Surrogate-model predictions

film of RbTbSe2(11-20) on hafnium disulfide (0001) by surrogate r2SCAN+rVV10 => W_sep 0.37 J/m²
Fm-3m NaI(110) on P2/c InNbO4(110) by surrogate r2SCAN+rVV10 => W_sep 0.56 J/m²